LaAl0.5In0.5O3/NaSbO3 heterojunction on a (001) Sr0.5Pb0.5Zr0.25Ti0.75O3 substrate; an ML model of a dielectric-dependent hybrid + SOC (remark: this method failed a lab check); band offset CBM(second layer) − CBM(first layer) -3.93 eV
CaZr0.5Sn0.5O3/Ba0.5Sr0.5Zr0.25Ti0.75O3 heterojunction on a (001) LaScO3 substrate; an ML model of a dielectric-dependent hybrid + SOC (remark: this method failed a lab check); band offset CBM(second layer) − CBM(first layer) -2.27 eV
KTa0.5Nb0.5O3/K0.5Na0.5Ta0.5Nb0.5O3 on KTaO3(001); an ML model of a dielectric-dependent hybrid + SOC (remark: this method failed a lab check); band offset CBM(second layer) − CBM(first layer) 0.10 eV
β-(In0.125Ga0.875)2O3/β-Al0.25In0.25Ga1.5O3 heterojunction on a (010) β-Al0.25In0.5Ga1.25O3 substrate; an ML model of a dielectric-dependent hybrid + SOC (remark: this method failed a lab check); band offset CBM(second layer) − CBM(first layer) 0.20 eV
SrZrO3/YScO3 heterojunction on a (001) LaScO3 substrate; an ML model of a dielectric-dependent hybrid + SOC (remark: this method failed a lab check); band offset CBM(second layer) − CBM(first layer) 1.05 eV
β-Al0.25In0.25Ga1.5O3/β-Al1.5In0.25Ga0.25O3 heterojunction on a (−201) β-Al1.25In0.25Ga0.5O3 substrate; an ML model of a dielectric-dependent hybrid + SOC (remark: this method failed a lab check); band offset CBM(second layer) − CBM(first layer) 0.91 eV
β-AlIn0.25Ga0.75O3/β-Ga2O3 heterojunction on a (−201) β-Al0.75Ga1.25O3 substrate; an ML model of a dielectric-dependent hybrid + SOC (remark: this method failed a lab check); band offset CBM(second layer) − CBM(first layer) -0.61 eV
CaZrO3/SrSnO3 heterojunction on a (001) La0.5Bi0.5In0.5Lu0.5O3 substrate; an ML model of a dielectric-dependent hybrid + SOC (remark: this method failed a lab check); band offset CBM(second layer) − CBM(first layer) -2.23 eV
AgNbO3/K0.5Na0.5SbO3 heterojunction on a (001) KTa0.5Nb0.5O3 substrate; an ML model of a dielectric-dependent hybrid + SOC (remark: this method failed a lab check); band offset CBM(second layer) − CBM(first layer) -1.40 eV
KTa0.75Sb0.25O3/K0.5Ag0.5TaO3 heterojunction on a (001) GdScO3 substrate; an ML model of a dielectric-dependent hybrid + SOC (remark: this method failed a lab check); band offset CBM(second layer) − CBM(first layer) -0.06 eV
PbHfO3/BiInO3 heterojunction on a (001) Ba0.5Sr0.5Hf0.75Sn0.25O3 substrate; an ML model of a dielectric-dependent hybrid + SOC (remark: this method failed a lab check); band offset CBM(second layer) − CBM(first layer) -0.02 eV
SrSnO3/Sr0.5Pb0.5ZrO3 on AgTaO3(001); an ML model of a dielectric-dependent hybrid + SOC (remark: this method failed a lab check); band offset CBM(second layer) − CBM(first layer) 1.22 eV
KTa0.25Nb0.75O3/PbTiO3 on LaScO3(001); an ML model of a dielectric-dependent hybrid + SOC (remark: this method failed a lab check); band offset CBM(second layer) − CBM(first layer) 0.30 eV
K0.5Ag0.5Ta0.5Nb0.5O3/LaAl0.5In0.5O3 on KTaO3(001); an ML model of a dielectric-dependent hybrid + SOC (remark: this method failed a lab check); band offset CBM(second layer) − CBM(first layer) 2.83 eV
LaSc0.25Lu0.75O3/BaZrO3 heterojunction on a (001) YInO3 substrate; an ML model of a dielectric-dependent hybrid + SOC (remark: this method failed a lab check); band offset CBM(second layer) − CBM(first layer) -2.00 eV
β-Al0.5In0.25Ga1.25O3/β-(Al0.75Ga0.25)2O3 heterojunction on a (−201) β-Al0.75In0.5Ga0.75O3 substrate; an ML model of a dielectric-dependent hybrid + SOC (remark: this method failed a lab check); band offset CBM(second layer) − CBM(first layer) 0.82 eV
La0.5Bi0.5Sc0.25Lu0.75O3/YLuO3 heterojunction on a (001) SrZr0.5Hf0.5O3 substrate; an ML model of a dielectric-dependent hybrid + SOC (remark: this method failed a lab check); band offset CBM(second layer) − CBM(first layer) 2.09 eV
Sr0.5Pb0.5HfO3/Ba0.5Sr0.5Zr0.75Hf0.25O3 on Ba0.5Sr0.5Zr0.75Hf0.25O3(001); an ML model of a dielectric-dependent hybrid + SOC (remark: this method failed a lab check); band offset CBM(second layer) − CBM(first layer) 0.22 eV
β-AlGaO3/β-AlIn0.25Ga0.75O3 heterojunction on a (001) β-Al1.25In0.25Ga0.5O3 substrate; an ML model of a dielectric-dependent hybrid + SOC (remark: this method failed a lab check); band offset CBM(second layer) − CBM(first layer) -0.42 eV
La0.5Bi0.5AlO3/La0.5Y0.5ScO3 heterojunction on a (001) BaSnO3 substrate; an ML model of a dielectric-dependent hybrid + SOC (remark: this method failed a lab check); band offset CBM(second layer) − CBM(first layer) 1.83 eV
β-AlGaO3/β-(Al0.375Ga0.625)2O3 heterojunction on a (001) β-Al0.75Ga1.25O3 substrate; an ML model of a dielectric-dependent hybrid + SOC (remark: this method failed a lab check); band offset CBM(second layer) − CBM(first layer) -0.29 eV
CaZr0.75Sn0.25O3/PbHfO3 heterojunction on a (001) BiInO3 substrate; an ML model of a dielectric-dependent hybrid + SOC (remark: this method failed a lab check); band offset CBM(second layer) − CBM(first layer) -1.53 eV
PbTiO3/K0.5Ag0.5NbO3 heterojunction on a (001) BaTiO3 substrate; an ML model of a dielectric-dependent hybrid + SOC (remark: this method failed a lab check); band offset CBM(second layer) − CBM(first layer) -0.42 eV
Sr0.5Pb0.5HfO3/BaSnO3 heterojunction on a (001) BiIn0.75Lu0.25O3 substrate; an ML model of a dielectric-dependent hybrid + SOC (remark: this method failed a lab check); band offset CBM(second layer) − CBM(first layer) -2.51 eV
SrHf0.5Sn0.5O3/BiGaO3 on PbHfO3(001); an ML model of a dielectric-dependent hybrid + SOC (remark: this method failed a lab check); band offset CBM(second layer) − CBM(first layer) -2.34 eV
KNbO3/KTa0.25Nb0.75O3 heterojunction on a (001) Y0.5Bi0.5Sc0.5Lu0.5O3 substrate; an ML model of a dielectric-dependent hybrid + SOC (remark: this method failed a lab check); band offset CBM(second layer) − CBM(first layer) 0.05 eV
PbHf0.25Ti0.75O3/Ba0.5Ca0.5ZrO3 on LaAl0.25Sc0.75O3(001); an ML model of a dielectric-dependent hybrid + SOC (remark: this method failed a lab check); band offset CBM(second layer) − CBM(first layer) 1.71 eV
KTaO3/BaSnO3 heterojunction on a (001) KTa0.25Nb0.75O3 substrate; an ML model of a dielectric-dependent hybrid + SOC (remark: this method failed a lab check); band offset CBM(second layer) − CBM(first layer) -0.42 eV
CaSnO3/La0.5Bi0.5ScO3 heterojunction on a (001) PrScO3 substrate; an ML model of a dielectric-dependent hybrid + SOC (remark: this method failed a lab check); band offset CBM(second layer) − CBM(first layer) 0.70 eV
Sr0.5Pb0.5Hf0.5Sn0.5O3/K0.5Na0.5NbO3 heterojunction on a (001) LaGaO3 substrate; an ML model of a dielectric-dependent hybrid + SOC (remark: this method failed a lab check); band offset CBM(second layer) − CBM(first layer) -1.87 eV
SrZr0.5Ti0.5O3/KTaO3 on NdGaO3(001); an ML model of a dielectric-dependent hybrid + SOC (remark: this method failed a lab check); band offset CBM(second layer) − CBM(first layer) -0.91 eV
β-(Al0.25Ga0.75)2O3/β-(Al0.625Ga0.375)2O3 heterojunction on a (−201) β-Al1.25Ga0.75O3 substrate; an ML model of a dielectric-dependent hybrid + SOC (remark: this method failed a lab check); band offset CBM(second layer) − CBM(first layer) 0.75 eV